Neural-network predictions for materials that may not exist.

1. Nb4InSiCN [P21/m]: ML-DFT-r2SCAN lowest plasmon energy 18.8 eV
2. HoTm [#107]: ML-DFT-r2SCAN lowest plasmon energy 12.3 eV
3. PrIn2TeO8 [#65]: ML-DFT-r2SCAN lowest plasmon energy 1.1 eV
4. TaNbN2 [#62]: ML-DFT-r2SCAN lowest plasmon energy 18.6 eV
5. Ca3La4Ti2As9 [#2]: ML-r2SCAN+rVV10 lowest plasmon energy 14.4 eV
6. TiHf3Al2C2 [#156]: ML-DFT-r2SCAN lowest plasmon energy 17.4 eV
7. RuCrN2 [R3m]: ML-DFT-r2SCAN lowest plasmon energy 12.2 eV
8. BaPd4Ge2 [#140]: ML-DFT-r2SCAN lowest plasmon energy 11.8 eV
9. Mg8NiZn2 [#12]: ML-DFT-r2SCAN lowest plasmon energy 11.6 eV
10. Pd3CuAl4 [#59]: ML-DFT-r2SCAN lowest plasmon energy 17.7 eV
11. Tm3Pd4Ge4 [#71]: ML-DFT-r2SCAN lowest plasmon energy 15.9 eV
12. NbAg5WSe5 [#10]: ML-r2SCAN+rVV10 lowest plasmon energy 16.3 eV
13. Ti3Ni12Au [#123]: ML-DFT-r2SCAN lowest plasmon energy 11.7 eV
14. K3RbTi12O4 [#71]: ML-DFT-r2SCAN lowest plasmon energy 8.1 eV
15. BaPtBi [#62]: ML-r2SCAN+rVV10 lowest plasmon energy 10.9 eV
16. Ba2Ni4Sb3As [#115]: ML-DFT-r2SCAN lowest plasmon energy 13.0 eV
17. Sc6AlZn3Pd12Ru [#38]: ML-DFT-r2SCAN lowest plasmon energy 11.1 eV
18. RuNi2Pt [#123]: ML-DFT-r2SCAN lowest plasmon energy 16.3 eV
19. Pt3BBi [#221]: ML-DFT-r2SCAN lowest plasmon energy 15.2 eV
20. Sr2YPt4Ge3 [#65]: ML-DFT-r2SCAN lowest plasmon energy 13.5 eV
21. S2Ni2Ag3 [#12]: ML-DFT-r2SCAN lowest plasmon energy 14.8 eV
22. TiAuSn [P63mc]: ML-DFT-r2SCAN lowest plasmon energy 13.7 eV
23. YMgGeSn2 [#119]: ML-DFT-r2SCAN lowest plasmon energy 13.9 eV
24. Ba8Ni3S [#166]: ML-r2SCAN+rVV10 lowest plasmon energy 6.7 eV
25. Zn2Ni3Sn3Pt9 [#47]: ML-DFT-r2SCAN lowest plasmon energy 18.6 eV
26. Sr2Pd6GeSn [C2/m]: ML-DFT-r2SCAN lowest plasmon energy 10.0 eV
27. Hf3Ti2RbN6 [#12]: ML-DFT-r2SCAN lowest plasmon energy 5.3 eV
28. ZrVRuRh [#12]: ML-DFT-r2SCAN lowest plasmon energy 11.3 eV
29. ZnCo2Pt [#123]: ML-DFT-r2SCAN lowest plasmon energy 16.9 eV
30. Hg3AlSb3 [#148]: ML-r2SCAN+rVV10 lowest plasmon energy 12.2 eV
31. Ti3Ga4Si2 [C2/m]: ML-DFT-r2SCAN lowest plasmon energy 17.1 eV
32. Y2ScP3 [#139]: ML-DFT-r2SCAN lowest plasmon energy 15.9 eV